Learned estimates of DFT results for real and hypothetical materials (not first-principles results):

Task: estimate the ML-DFT (r2SCAN) result for the (100) surface plane of BrTe2 in Pnnm.
Answer: E_vac − E_F 5.1 eV